Formula & Symmetry & Theory & Result \\
\hline
SbTeI & No. 12 & ML-r²SCAN & optical dielectric constant 11.0 \\
Ag2CdSiTeO3 & Cm & ML-r²SCAN & clamped-ion permittivity ε$_{∞}$ computed with the r2SCAN functional 5.83 \\
FrNb3O8 & P21/m & ML-r²SCAN & clamped-ion permittivity ε$_{∞}$ computed with the r2SCAN functional 3.91 \\
monazite-type PbSeO$_{4}$ & - & ML-r²SCAN & optical dielectric constant 3.88 \\